Surrogate-model predictions

At the estimated r2SCAN+rVV10 level, Al(111) (Fm-3m) grown on NdSb(100) (Fm-3m) shows an ideal work of separation of 1.13 J m-2.
At the estimated r2SCAN+rVV10 level, I4mm BaSrTi2O6(110) [perovskite (100)] on Pnma CaZrO3(010) shows an ideal work of separation of 2.97 J m-2.
According to estimated r2SCAN+rVV10, F-43m BAs(110) on Fm-3m Rb2O(110) has an ideal work of separation of 0.75 J m-2.
According to estimated r2SCAN+rVV10, HfB₁₂(100) (Fm-3m) grown on NaMgF₃(010) (Pnma) (remark: this method failed a lab check: work of separation) has an ideal work of separation of 1.11 J m-2.
At the estimated r2SCAN+rVV10 level, Cmcm ScGe2(010) on P63mc GaN(10-10) (remark: this method failed a lab check: work of separation) shows an ideal work of separation of 2.08 J m-2.
According to estimated r2SCAN+rVV10, Fe(110) (Im-3m) grown on NaF(100) (Fm-3m) (remark: this method failed a lab check: work of separation) has an ideal work of separation of 0.35 J m-2.
At the estimated r2SCAN+rVV10 level, Cu₃Al(100) (Pmmn) grown on Os(10-11) (P6₃/mmc) shows an ideal work of separation of 4.55 J m-2.
According to estimated r2SCAN+rVV10, CoSn₂(101) (I4/mcm) grown on MnS(100) (Fm-3m) (remark: this method failed a lab check: work of separation) has an ideal work of separation of 0.63 J m-2.
At the estimated r2SCAN+rVV10 level, Fm-3m KBr(110) on F-43m AlP(110) shows an ideal work of separation of 0.4 J m-2.
At the estimated r2SCAN+rVV10 level, LaSe(100) (Fm-3m) grown on InGaSb₂(001) (P-4m2) [zincblende (100)] (remark: this method failed a lab check: work of separation) shows an ideal work of separation of 1.37 J m-2.
At the estimated r2SCAN+rVV10 level, Im-3m V(111) on Pnma PdSi(011) shows an ideal work of separation of 4.7 J m-2.
At the estimated r2SCAN+rVV10 level, Bi₄Se₃(0001) (R-3m) grown on YPt₂(100) (Fd-3m) shows an ideal work of separation of 1.65 J m-2.